glassy S-Se-Sb-Ge (17 at.% Se, 15 at.% Sb and 10 at.% Ge, balance S) | ML-r2SCAN+rVV10 (remark: a learned potential made the glass) | mass density ρm: 3.4 g/cm^3
glassy tantalum aluminum barium oxide (Ta0.6Al0.25Ba0.15O2.025) | ML-r2SCAN+rVV10 (remark: a learned potential made the glass) | mass density ρm: 6.6 g/cm^3